Machine-learning estimates, not calculations

compound	space group	system	functional	result
zinc-blende SiGe	-	nearest-neighbour pair of interstitial Li and Pd occupying one Ge site, an ordered alloy	ML-predicted HSE06	pair binding energy (Pd_Ge(-1) + Li_i(+1) → Pd_Ge–Li_i(0)) 0.59 eV
silicon	-	complex of an extra, interstitial H atom and a Ni interstitial	estimated HSE06	binding energy (positive if they attract) (Fermi level at the valence band's top) 0.26 eV
Si2N2O	Cmc21	S_N substitutional defect immediately neighbouring one Be atom in an interstitial position	ML-predicted HSE06	binding energy of the +1 complex 0.9 eV
HfZrO4	Pc	1NN complex of Ga substituting for Hf with O at an interstitial site, an ordered alloy	estimated HSE06	fixed-charge binding energy (q = -3) 0.14 eV
monoclinic HfO2	-	interstitial Cu next to interstitial Mn	estimated HSE06	binding energy of the complex formed via Cu_i(+1) + Mn_i(-1) → Cu_i–Mn_i(0) 0.93 eV
α-quartz SiO2	-	complex of a Mg_Si substitution and tellurium at an oxygen site	ML-estimated HSE06	complex binding energy for total charge -2 0.84 eV
rhombohedral LaAlO3	-	P_Al-V_La complex	ML-HSE06	binding energy of the pair in charge state +2 0.43 eV
cubic BN	-	Be on B's site next to interstitial Cr	estimated HSE06	charge-conserving binding energy for Be_B(-1) + Cr_i(0) → Be_B–Cr_i(-1) 0.62 eV
cubic GaAs	-	Sc_Ga-N_i complex	ML-predicted HSE06	binding energy with the Fermi level at the conduction band's bottom 0.45 eV
MgO	Fm-3m	one Cu atom in an interstitial position as a nearest neighbour of the N-on-O substitution	surrogate HSE06	Fermi-level-dependent binding energy at mid-gap 1.23 eV
cubic ZnTe	-	complex of Al at a Zn site and a Si_Zn substitution	estimated HSE06	complex binding energy with E_F at mid-gap -0.04 eV
bixbyite In2O3	Ia-3	Se_O-Li_i pair	estimated HSE06	complex binding energy, Se_O(+6) + Li_i(+1) → Se_O–Li_i(+7) -1.56 eV